compound; space group; system; functional; remark; result
Al0.9375Ga0.0625As0.6875P0.3125/In0.25Al0.75As heterostructure, pseudomorphic on GaAs(001); -; -; ML-HSE06 + SOC; this method failed a lab check; conduction band offset of In0.25Al0.75As with respect to Al0.9375Ga0.0625As0.6875P0.3125 0.18 eV
glassy Al0.68Y0.18Ga0.14O1.5; -; -; ML-r²SCAN with HSE06's shift; "a learned potential made the glass; this method failed a lab check"; predicted Tauc-plot optical bandgap 5.19 eV
I4/mmm In(101) on Fm-3m HgF2(110); -; -; ML-r²SCAN+rVV10 with HSE06 band edges; this method failed a lab check; Schottky barrier height for electrons -0.25 eV
Al3Ga3Sb4P2; P-1; interchange of one Al atom and one Ga atom, charge: 0; ML-DFT-r2SCAN; -; formation energy of a pair of neighbouring anti-site defects -0.01 eV
Lu2SnO5; Pnma; (210) surface; ML-DFT-r2SCAN; -; surface energy σ 1.04 J m⁻²
Na3CaFe2(PO4)3; P21; -; ML-r²SCAN+U; -; heat of formation -2.51 eV per atom
Ca3CdSi10N16; Cmmm; (021) surface; ML-DFT-r2SCAN; -; VBM depth below vacuum 4.76 eV
Cs3GaO3; C2/m; -; ML-DFT-r2SCAN; -; ε∞ 3.25
melt-quenched amorphous Ni0.6Co0.06B0.34; -; -; ML-DFT-r2SCAN; "a learned potential made the glass; the modulus is about 15% above a fully relaxed glass's"; Young's modulus (Y) 163 GPa
Cs2GeP4O13; P-1; (100) surface; an ML model of the study of adsorption in HSE06+D4 (starting from r²SCAN's structures); -; adsorption energy E_ads of OH calculated using HSE06 with the D4 dispersion correction 2.18 eV
Mg3BN3; P6_3/mmc; Ga_{i} defect; an ML model of the study of a defect (r²SCAN, against HSE06's band edges); further charges may be stable; defect formation energy (DFE) with EF at the center of the band gap, under defect-favoring growth conditions 2.51 eV
CaLa3S4; Pm-3m; -; ML-r²SCAN+rVV10; -; predicted band gap Eg 0.00 eV
ordered Hf4.5Zr1.5CoRh; I-43m; -; ML-DFT-r2SCAN; -; bulk modulus 126 GPa
MnPd7As2; I4/mmm; -; ML-r²SCAN, quasi-harmonic to first order; -; mean linear thermal expansion coefficient at room temperature from r2SCAN 12.6 ppm/K
La3InTe6; Cmc2_1; -; ML-r²SCAN+rVV10; -; heat of formation -1.49 eV per atom
glassy Ge0.33Si0.21S0.46; -; -; ML-r²SCAN+D3; a learned potential made the glass; predicted bandgap energy with band tails omitted 1.72 eV